Approximate values: calculated results with some random noise added.

The entry for NbFeSb(110) deposited on Ca2Si(011) records the approximate r²SCAN+rVV10 with HSE06 band edges conduction offset (film less substrate) as 0.6 eV.
Q: What is the approximate DFT (r2SCAN) partition energy (inside In0.5Ga0.5P less inside GaAs) for F_i at the In0.5Ga0.5P/GaAs(001) heterointerface (sheet concentration of 1.56×10¹⁴ atoms/cm²)? A: about 0.0 eV.
In the case of a VAu2/6H-SiC(000-1) Schottky contact (remark: this method failed its lab check), the electron barrier from approximate r²SCAN with HSE06 band edges is about 1.04 eV.
When the (P_Si + V_Ge) complex in zincblende SiGe (alloy with ordered site occupancy) (remark: P_Si–v_Ge(0) can rearrange into a lower defect; P_Si(+1) can rearrange into a lower defect; v_Ge(0) can rearrange into a lower defect) is treated with approximate hybrid DFT (HSE06), the binding energy (positive if they attract) (between neutral defects) is 1.89 eV.
With the approximate hybrid DFT (HSE06) functional, the top of the highest hop in which the guest moves for Ti migration by the vacancy mechanism in MgO (Fm-3m, rock-salt, on Mg's site, paired with a vacancy of Mg, charge 0) works out to 3.12 eV.
Q: What is the approximate DFT (r2SCAN) segregation energy at the deepest site for As in hcp Co at 650 K? A: about 0.0 eV.
Note that the approximate DFT (r2SCAN) conduction band offset (GaAs less Ge) for the GaAs/Ge(001) heterointerface is -0.2 eV.
Note that the approximate r²SCAN+rVV10 with HSE06 band edges hole barrier from the lower sheet into the upper for InOCl on LaOCl (remark: this method failed a lab check: barrier for holes) is 0.6 eV.
As for Mg_Ga or Mg_In at the In0.5Ga0.5As/InP(001) interface (sheet concentration of 1.43×10¹⁴ atoms/cm²), the partition energy (inside In0.5Ga0.5As less inside InP) with approximate hybrid DFT (HSE06) comes out at -0.11 eV.
